These calculated values have been blurred a little, so none is exact.

The entry for a PtSSe/BiTeCl heterobilayer records the approximate r²SCAN+rVV10 with HSE06 band edges conduction-band offset (top layer minus the bottom layer) as about 1.7 eV.
Based on approximate r²SCAN, the energy on the substitutional site in the first atomic layer of Si relative to the main interface site for Mg in place of Ge or Si at the interface of Si0.5Ge0.5 on Si(111) (1.95×10¹⁴ per cm²) (remark: the alloy is an ordered stand-in) is estimated at about 0.24 eV.
Modelling B for Si in plane 3 (site 2, with 4 Si as neighbours) at a contact of amorphous Ni0.50Si0.50 on Si, sample 1 with approximate r²SCAN (VASP, relaxed), one finds that the change in electron Schottky barrier height is about 0.45 eV.
Here the valence-band offset (first layer minus the second layer) for an InP₀.₈₇₅As₀.₁₂₅/Ga₀.₁₂₅In₀.₈₇₅As heterostructure grown on InP(001) is given by approximate HSE06 + SOC as -0.46 eV.
With approximate HSE, the pair binding energy (neutral pair from neutral constituents, positive means attraction) for a F–O defect pair (Fᵢ–Oᵢ) in 4H-SiC is about 1.65 eV.
Applied to a SnSb₂Te₄/Bi₂Se₃ heterobilayer (remark: unreliable, as it has next to no gap), approximate r²SCAN+rVV10 with HSE06 band edges gives the conduction-band offset (top layer minus the bottom layer) as about 0.42 eV.
In the case of Ti in the Co matrix (T = 650 K), the grain-boundary segregation free energy ΔG_seg from approximate r²SCAN is about -0.25 eV.
The entry for a vacancy–H defect pair (Vac_O–Hᵢ) in C-type Sc₂O₃ records the approximate HSE pair binding energy (Fermi energy at the conduction band edge, positive means attraction) as about -0.1 eV.
For tellurium occupying the arsenic site at the boundary between the Al₀.₅Ga₀.₅As layer and the underlying GaAs(001) (0.78×10¹⁴ per cm²), the approximate r²SCAN interfacial segregation energy relative to bulk Al₀.₅Ga₀.₅As is about -0.1 eV.
If you need the Schottky barrier to the valence band for PtSi on Si(001), with segregated Ca (remark: this method failed its lab check), approximate r²SCAN with HSE06 band edges gives 0.86 eV.
With approximate r²SCAN+rVV10, the energy per unit area to separate the interface into unrelaxed slabs for single-layer Bi₂Te₃ contacted by TiN(100) is about 0.63 J/m².
The approximate r²SCAN+rVV10 with HSE06 band edges number for the valence-band offset (film minus the substrate) of SnS₂(0001) deposited on hexagonal CdSe(101̄0) is about -1.3 eV.
Entry for Sc on Ga's site next to interstitial H in wurtzite GaN (P63mc): approximate r²SCAN pair binding energy ((Sc_Ga–Hᵢ)′ from Sc_Ga× + Hᵢ′, positive means attraction) = 0.63 eV.
System: As migration by the interstitial mechanism in C (Fd-3m, diamond-cubic, charge -1) (remark: The program warned of excitonic_instability at the lowest form or on the highest hop, so an electronic state may not be the lowest; At the highest saddle the closed shell isn't the lowest electronic state; If the spin changes on the way, to 2 unpaired electrons, the barrier in r2SCAN could be as low as 7.31 eV; If the spin changes on the way, to 2 unpaired electrons, the barrier in HSE06 could be as low as 7.57 eV); functional: approximate r²SCAN; three-dimensional migration energy: about 8.06 eV.
